ML estimates for materials that may not exist (not calculations):

When tetragonal NbCoRhPd [P-4m2, tetragonal] is calculated with ML-DFT-r2SCAN, the largest sphere-integrated spin magnetisation is 1.77 Bohr magnetons.